At the ML-r2SCAN level, monoclinic HfUW in C2/m shows a reflectance (650 nm) of 58 %.

According to ML-r2SCAN, orthorhombic Pd₆Sb₅Ge in Immm has a reflectance (650 nm) of 72 %.

At the ML-r2SCAN level, orthorhombic Zr₄IrPd in Cmmm shows a reflectance (650 nm) of 61 %.

According to ML-r2SCAN+rVV10, InTeSe3 in P21/m has a reflectance (650 nm) of 46 %.

According to ML-r2SCAN, Rh5PdCu4 in Pmm2 has a reflectance (650 nm) of 75 %.

According to ML-r2SCAN, Sr3Mg2In11Ag5Ru3 in Cm has a reflectance (650 nm) of 60 %.

At the ML-r2SCAN level, hexagonal Th₂TcAl₃ in P6₃/mmc shows a reflectance (650 nm) of 59 %.

According to ML-r2SCAN, tetragonal CaMn₄Si₂ in P4₂/mnm has a reflectance (650 nm) of 50 %.

At the ML-r2SCAN level, MgCo2Al2 in I4/mmm shows a reflectance (650 nm) of 57 %.

At the ML-r2SCAN level, tetragonal Sr₂Ni₃ZnAg₄ in P4̄m2 shows a reflectance (650 nm) of 61 %.

At the ML-r2SCAN level, rhombohedral Pr₃Ga₇In₂ in R3̄m shows a reflectance (650 nm) of 65 %.

At the ML-r2SCAN level, orthorhombic Ca₃LaZn₁₆Ir₄ in Cmcm shows a reflectance (650 nm) of 64 %.

At the ML-r2SCAN level, rhombohedral Y₃ScNi₈ in R3m shows a reflectance (650 nm) of 65 %.

According to ML-r2SCAN, orthorhombic Rh₂CoZn₈ in Immm has a reflectance (650 nm) of 59 %.

According to ML-r2SCAN, tetragonal TiZnAl₆ in P4/mmm has a reflectance (650 nm) of 69 %.

At the ML-r2SCAN level, hexagonal Hf₃Ni₂Ge₃ in P6₃/mcm shows a reflectance (650 nm) of 50 %.